Rough figures, taken from calculations and perturbed at random.

The (+1/0) thermodynamic transition level above the valence band edge obtained with approximate PBE0 for a substitutional N impurity at the O site neighboring a substitutional N impurity at the O site in zircon-type ZrSiO₄ is about 3.10 eV.
In the case of a substitutional C impurity at the O site in A-lanthanum sesquioxide (remark: the host may rearrange around C_O(+6); C_O(+6) may not be converged; the host may rearrange around C_O(+4)), the (+6/+4) thermodynamic transition level above the valence band edge from approximate PBE0 is 3.03 eV.
Applied to a substitutional N impurity at the O site in ferroelectric orthorhombic hafnium(IV) oxide (remark: the host may rearrange around N_O(+5); N_O(+5) may not be converged), approximate PBE0 gives the (+5/+3) thermodynamic transition level above the valence band edge as 1.30 eV.
In this work, the (+1/0) thermodynamic transition level above the valence band edge for a substitutional P impurity at the Si site neighboring a substitutional Mg impurity at the Si site in 4H-carborundum (P6₃mc) at the approximate DFT-HSE06 level is about -0.10 eV.
In approximate DFT-HSE06, the (+2/0) thermodynamic transition level above the valence band edge associated with H at an interstitial site neighboring a substitutional Zr impurity at the Al site in 2H-aluminium nitride is about 2.2 eV.
Modelling a vacancy on the Y sublattice neighboring a substitutional Ca impurity at the Y site in cubic yttrium sesquioxide (remark: Ca_Y–v_Y(+2) can rearrange into a lower defect; the host may rearrange around Ca_Y–v_Y(+2); the host may rearrange around Ca_Y–v_Y(+1)) with approximate PBE0, one finds that the (+2/+1) thermodynamic transition level above the valence band edge is 1.04 eV.
Q: What is the approximate PBE0 (+8/+6) thermodynamic transition level above the valence band edge for a substitutional Sn impurity at the Hf site neighboring a substitutional S impurity at the O site in monoclinic hafnium(IV) oxide (P2₁/c) (remark: S_O–Sn_Hf(+8) has rearranged away from the named sites; the host may rearrange around S_O–Sn_Hf(+8); S_O–Sn_Hf(+8) may not be converged; the host may rearrange around S_O–Sn_Hf(+6); S_O–Sn_Hf(+6) may not be converged; a level of S_O–Sn_Hf may be missing)? A: about 0.54 eV.
Approximate PBE0 | a substitutional Ge impurity at the Si site neighboring a substitutional B impurity at the Si site in alpha-quartz silicon(IV) oxide | (+1/0) thermodynamic transition level above the valence band edge | 0.65 eV
If approximate DFT-HSE06 is used for a vacancy on the Si sublattice neighboring a substitutional S impurity at the O site in quartz (silicon(IV) oxide) (P3₂21), the resulting (0/−2) thermodynamic transition level above the valence band edge is 5.2 eV.
Approximate DFT-r2SCAN predicts the (+3/+1) thermodynamic transition level above the valence band edge for H at an interstitial site neighboring a substitutional Si impurity at the Zn site in wurtzite zinc monoxide (P6₃mc) to be 1.1 eV.
At the approximate DFT-HSE06 level, the (+1/0) thermodynamic transition level above the valence band edge for Be on Ga's site next to Fe on Ga's site in beta-Ga2O3 (C2/m) is about 1.17 eV.
Checked the approximate PBE0 (0/−1) thermodynamic transition level above the valence band edge for Li on Zn's site next to a vacancy of In in InGaZnO4 (P2/m, an ordered alloy) (remark: Li_Zn–v_In(0) can rearrange into a lower defect; the host may rearrange around Li_Zn–v_In(0); the host may rearrange around Li_Zn–v_In(-1); Li_Zn–v_In can rearrange into a lower defect) and got 1.5 eV.
Checked the approximate PBE0 (0/−1) thermodynamic transition level above the valence band edge for a substitutional Zn impurity at the Ga site neighboring a substitutional In impurity at the Ga site in monoclinic gallium sesquioxide and got 1.1 eV.
If you need the (+1/0) thermodynamic transition level above the valence band edge for a substitutional Mg impurity at the Al site neighboring a substitutional Ca impurity at the Al site in wurtzite aluminium nitride, approximate PBE0 gives 0.74 eV.
Approximate PBE0 | H at an interstitial site neighboring a substitutional W impurity at the Hf site in monoclinic hafnium(IV) oxide (remark: some electrons of W_Hf–H_i(-2) may be the host's own; some electrons of W_Hf–H_i(-3) may be the host's own) | (−2/−3) thermodynamic transition level above the valence band edge | about 5.2 eV
